Estimates only: a machine-learned model predicted what each named method would give, and no value below is a calculation or measurement. Some random noise has been added.

Surrogate HSE06 predicts the binding energy for an added N atom on top of the layer next to the Sc adatom in monolayer WS2 (remark: all defects neutral) to be 4.80 eV.
The entry for the 1NN complex of the F_i defect with one vanadium atom in place of a host Al atom in zinc-blende AlAs records the surrogate HSE06 binding energy (drop in energy from two distant neutral defects to one neutral pair) as about 2.2 eV.
The binding energy (drop in energy from two distant neutral defects to one neutral pair) obtained with surrogate HSE06 for a single Li atom replacing Ge paired with the Pd interstitial at nearest-neighbour distance in rutile GeO2 is 8.50 eV.
We consider an extra S atom between lattice sites in the first coordination shell of one Hf atom in place of a host N atom in Si2N2O (Cmc21), for which the surrogate HSE06 pair binding strength (energy by which the neutral pair lies below its separate neutral constituents) is about 3.9 eV.
The surrogate HSE06 result for the pair binding energy (neutral charge states, negative if unbound) of InGaAs2 (P-4m2) with the vanadium-on-Ga substitution sitting right next to substitutional O on the As site is 1.0 eV.
For the 1NN complex of the Sn_W substitutional defect with an added Fe atom on top of the layer in monolayer WSe2, the binding energy (neutral pair relative to its separate neutral parts, positive if bound) at the surrogate HSE06 level of theory is 3.0 eV.
With the surrogate HSE06 functional, the defect-defect binding energy for the 1NN complex of the vanadium interstitial with the C interstitial in TiO2 (P42/mnm) (remark: all defects neutral) works out to 0.99 eV.
In the case of a single Zr vacancy paired with one Na atom in an interstitial position at nearest-neighbour distance in ZrSiO4, the complex binding energy (sum of the two neutral formation energies minus that of the neutral pair) from surrogate HSE06 is 8.01 eV.
For an added Nb atom on top of the layer adjacent to a single Be atom replacing Mo in monolayer MoSe2, the pair dissociation energy (energy needed to split the neutral pair into isolated neutral defects) at the surrogate HSE06 level of theory is 4.7 eV.
[surrogate HSE06] The binding energy (cost of moving the two defects far apart, all species neutral) for Mg on a host lattice site and substitutional Zn on the C site in adjacent positions in the diamond lattice is 3.8 eV.
We consider a pair of adjacent defects in orthorhombic Si2N2O comprising substitutional Cl on the O site and W at a site normally held by N, for which the surrogate HSE06 neutral-state binding energy is 4.2 eV.
